# Neural-network predictions for possibly hypothetical materials

Calculations on Nb2V5Cu4 (P-1) with ML-DFT-r2SCAN yield a minimum Drude plasma frequency over polarization directions of 2.21 eV.

Calculations on CaZn3In2 (Cmcm) with ML-DFT-r2SCAN yield a minimum Drude plasma frequency over polarization directions of 3.79 eV.

With ML-DFT-r2SCAN, we obtain for cubic CaYZnGa (F-43m, No. 216) a minimum Drude plasma frequency over polarization directions of 3.72 eV.

With ML-DFT-r2SCAN, we obtain for monoclinic Ti3Fe2Si (C2/m, No. 12) a minimum Drude plasma frequency over polarization directions of 1.73 eV.

Calculations on tetragonal V5WRe2 (I4/mmm, No. 139) with ML-DFT-r2SCAN yield a minimum Drude plasma frequency over polarization directions of 6.18 eV.

Calculations on orthorhombic PdCuAgGa (Pmmm, No. 47) with ML-DFT-r2SCAN yield a minimum Drude plasma frequency over polarization directions of 6.39 eV.

Calculations on Th2InGa3 (Fmmm) with ML-DFT-r2SCAN yield a minimum Drude plasma frequency over polarization directions of 2.51 eV.

With ML-DFT-r2SCAN, we obtain for orthorhombic Ca9Y6Si20Pd20 (Immm, No. 71) a minimum Drude plasma frequency over polarization directions of 2.38 eV.